These calculated values have been blurred a little, so none is exact.

According to approximate hybrid DFT (HSE06), the binding energy of the complex (positive means attraction) for neutral pair from neutral constituents for Be on Ga's site next to S on As's site in zinc-blende GaAs (F-43m) equals about 1.5 eV.
Checked the approximate hybrid DFT (HSE06) binding energy of the complex (positive means attraction) for neutral pair from neutral constituents for substitutional C on the Si site adjacent to substitutional C on the Si site in low quartz (SiO₂) (remark: C_Si–C_Si(0) may not be converged) and got -0.41 eV.
Turning to substitutional B on the Ga site adjacent to a Ga-on-As antisite defect in zincblende GaAs (F4̄3m) (remark: B_Ga–Ga_As can rearrange into a lower defect), the approximate hybrid DFT (HSE06) binding energy of the complex (positive means attraction) for neutral pair from neutral constituents amounts to 0.4 eV.
Evaluating the binding energy of the complex (positive means attraction) for neutral pair from neutral constituents for substitutional Cl on the Se site adjacent to substitutional N on the Se site in 2H-WSe₂ with approximate hybrid DFT (HSE06) gives 2.0 eV.
